compound  method  remark  formation energy [eV/atom]
amorphous B75Al22H3 at 2.212 g/cm³  ML-r2SCAN+rVV10  a learned potential made the glass  0.15